Machine-learning estimates (not simulated directly)

crystal & theory & remark & Φ_Bn [eV] \\
\hline
Pm-3m LuMg(110) on P-4m2 AlGaAs2(001) [zincblende (100)] & ML-r2SCAN+rVV10 with HSE06 band edges & this method failed a lab check & 0.83 \\
ZrS3(001) [P21/m] covered by NbSe2(0001) [P63/mmc] & ML-r2SCAN+rVV10 with HSE06 band edges & this method failed a lab check & 0.97 \\
Pm-3m Ni3Si(100) on I4/mmm BaS2(001) & ML-r2SCAN+rVV10 with HSE06 band edges & this method failed a lab check & 1.53 \\
PbTi3O7(001) [P21/m] covered by Fe3Si(111) [Fm-3m] & ML-r2SCAN+rVV10 with HSE06 band edges & this method failed a lab check & 0.70 \\